Surrogate-model predictions

[estimated r²SCAN+rVV10] CaCu5-type ThIr5(10-10) on rhombohedral InF3(01-12) (remark: this method failed a lab check: work of separation): work of separation = 2.51 J/m²
[estimated r²SCAN+rVV10] hexagonal Pt2Ge(10-10) on tetragonal TaTe4(100): work of separation = 1.22 J/m²
[estimated r²SCAN+rVV10] Fm-3m TiC(100) on Fm-3m PaN(100): work of separation = 2.52 J/m²
[estimated r²SCAN+rVV10] tetragonal BaMoO4(101) on tetragonal MgF2(101): work of separation = 0.65 J/m²
[estimated r²SCAN+rVV10] hexagonal La(0001) on TiAl3-type NbGa3(001): work of separation = 2.7 J/m²
[estimated r²SCAN+rVV10] tetragonal CoSn2(101) on cubic TaC(100): work of separation = 1.44 J/m²
[estimated r²SCAN+rVV10] γ-Ni(100) on cubic YPd3(111): work of separation = 3.44 J/m²
[estimated r²SCAN+rVV10] cubic PtAl(110) on monoclinic TiS3(001) (remark: this method failed a lab check: work of separation): work of separation = 1.1 J/m²
[estimated r²SCAN+rVV10] face-centered cubic Pd(110) on cubic LaRu2(100): work of separation = 4.29 J/m²
[estimated r²SCAN+rVV10] Pnma Fe3C(010) on Pna21 MgGeN2(100) (remark: this method failed a lab check: work of separation): work of separation = 2.71 J/m²
[estimated r²SCAN+rVV10] hexagonal Nb3S4(10-10) on rhombohedral perovskite LaCuO3(10-14): work of separation = 2.26 J/m²
[estimated r²SCAN+rVV10] TaN(10-10) [P-6m2] on cubic CdS(110) (remark: this method failed a lab check: work of separation): work of separation = 0.46 J/m²